Approximate values from a learned model for known or invented materials:

Crystal, Symmetry, Method, Result
Mg₃SbP, P2₁/m, ML-r2SCAN, hole effective mass 0.5 mₑ
CaSi₂H₅N₂F₅, C2, ML-r2SCAN+rVV10, hole effective mass 2.2 mₑ
VBaSbO₆, P-31c, ML-r2SCAN, hole effective mass 3.1 mₑ
Ca₂Mn₃F₁₀ (calcium manganese fluoride), R-3m, ML-r2SCAN+U, hole effective mass 15 mₑ
CsCaAlF6, Imma, ML-r2SCAN, hole effective mass 10 mₑ
Mn₆Ba₆O₁₆F, Cm, ML-r2SCAN+U, hole effective mass 19 mₑ
Tl₄BiF₇ (thallium bismuth fluoride), C2/m, "ML-HSE06 with spin-orbit coupling where it matters, averaged at 300 K", direction-averaged hole mass from HSE06 2.2 mₑ
Zr3Tl2Te3O16, P212121, ML-r2SCAN+rVV10, hole effective mass 6 mₑ
TlCuMnSe₂ (thallium copper manganese selenide), I-4m2, ML-r2SCAN, hole effective mass 1.1 mₑ
PrOI, P4/nmm, ML-r2SCAN+rVV10, hole effective mass 1.1 mₑ
MnNbO4, Pbcn, ML-r2SCAN+U, hole effective mass 2.2 mₑ
Ca4Nb2O9, P63/m, ML-r2SCAN, hole effective mass 6 mₑ
C₁₃H₁₀Br₂Y₂O, C2/c, ML-r2SCAN+rVV10, hole effective mass 4 mₑ
Cd₂ICl₃, C2/m, ML-r2SCAN+rVV10, hole effective mass 1.7 mₑ
ScAg₂O₄ (scandium silver oxide), C2/c, ML-r2SCAN, hole effective mass 6 mₑ
Ba3SrCa8O12, P-4m2, ML-r2SCAN+rVV10, hole effective mass 1.4 mₑ
Ag₂NiFe₂MgF₁₂, P-1, ML-r2SCAN+U, hole effective mass 13 mₑ
Mg₂VBr₆ (magnesium vanadium bromide), P-31m, ML-r2SCAN+U+rVV10, hole effective mass 12 mₑ
Na₂ZnSe₂S₆, R-3m, ML-r2SCAN, hole effective mass 1.7 mₑ
KCuF₅ (potassium copper fluoride), P4/mmm, ML-r2SCAN, hole effective mass 0.6 mₑ
MgHgS₂ (magnesium mercury sulfide), Pna2₁, ML-r2SCAN, hole effective mass 1.5 mₑ
Rb₂PbTa₆Cl₁₈ (rubidium lead tantalum chloride), R-3, ML-r2SCAN, hole effective mass 6 mₑ
Mg₂InAlO₅ (magnesium indium aluminum oxide), R3m, ML-r2SCAN, hole effective mass 3.0 mₑ
Mg₂ZrS₄ (magnesium zirconium sulfide), Cmcm, ML-r2SCAN, hole effective mass 0.9 mₑ
Tl2ZnSiO4, P4/n, ML-r2SCAN, hole effective mass 1.2 mₑ
LiZnInS₃ (lithium zinc indium sulfide), R3m, ML-r2SCAN, hole effective mass 1.1 mₑ
NaCo₂F₅ (sodium cobalt fluoride), Cmcm, ML-r2SCAN+U, hole effective mass 17 mₑ
LuHI₂, P6₃/mmc, ML-r2SCAN+rVV10, hole effective mass 1.0 mₑ
Ca₄MnF₁₀ (calcium manganese fluoride), R-3m, ML-r2SCAN+U, hole effective mass 12 mₑ
Au₃Pd₂Y₄Br₁₁F₁₈, I4/mcm, ML-r2SCAN, hole effective mass 2.2 mₑ
K₂SCl₆, P2₁/c, ML-r2SCAN+rVV10, hole effective mass 3 mₑ
Fr₂Cd₃Pd₄F₂₄ (francium cadmium palladium fluoride), Cm, ML-r2SCAN, hole effective mass 14 mₑ